Rough figures, taken from calculations and perturbed at random

We ran approximate HSE06 on the F-vacancy pair (F_C–V_C) in 4H-SiC and found that its trap level E_t − E_v (+/0) is 2.41 eV.

When the Ga-F pair (Ga_In–F_i) in c-In2O3 is calculated with approximate HSE06 (remark: Ga_In–F_i can rearrange into a lower defect), the trap level E_t − E_v (0/-) is 1.11 eV.

When C on N's site next to a vacancy of N in wurtzite AlN (P63mc) is calculated with approximate HSE06, the trap level E_t − E_v (0/-) is 4.66 eV.

When the Si-Si pair (Si_Al–Si_Al) in sapphire (Al2O3) is calculated with approximate HSE06, the trap level E_t − E_v (2+/2-) is 6.56 eV.